{"compound": "In2FeYO6", "space_group": "#146", "method": "ML-r2SCAN meta-GGA", "K/μ": 2.50}
{"compound": "diamond(001)/ZrMo2 interface", "method": "ML-r²SCAN with HSE06 band edges", "remark": "this method failed a lab check", "Schottky barrier Φp [eV]": 1.35}
{"compound": "AgNb3", "space_group": "#65", "method": "ML-r2SCAN meta-GGA", "imaginary dielectric function ε2 (interband only) at 1.25 eV": 42.2}
{"compound": "TiZr3Hf2Si2Ge4", "space_group": "#139", "method": "ML-r2SCAN meta-GGA", "energy of the lowest plasmon mode [eV]": 18.2}
{"compound": "Ba3UO6", "space_group": "P21/c", "method": "ML-r2SCAN meta-GGA", "largest phonon band gap [cm-1]": 51}
{"compound": "Cs2Ca5As3Cl3O20", "space_group": "P63", "system": "at 300 K", "method": "ML-r2SCAN meta-GGA", "phonon thermal diffusivity [mm²/s]": 0.44}
{"compound": "Lu2LiCs2C9N15", "space_group": "#176", "method": "ML-r2SCAN meta-GGA", "sum of IR intensities [km/mol]": 22780}
{"compound": "Ta2SnO6", "space_group": "#15", "method": "ML-DD-r²SCANH with spin-orbit coupling", "DD-r2SCANH minimum direct gap minus fundamental gap [eV]": 0.058}
{"compound": "PdZrHf", "space_group": "#139", "method": "ML-r2SCAN meta-GGA", "largest phonon band gap [cm-1]": 0}
{"compound": "U2PTe", "space_group": "R-3m", "method": "ML-r²SCAN+rVV10", "small-sphere absorption in water over the 700–1350 nm range [μm²/μm³]": 8.27}
{"compound": "NiBa2N2", "space_group": "#139", "method": "ML-r²SCAN shifted to the HSE06 gap", "ordinary refractive index at 589 nm": 2.71}
{"compound": "InMnBa2O", "space_group": "#123", "method": "ML-r²SCAN+rVV10", "single-crystal elastic constant C12 [GPa]": 26}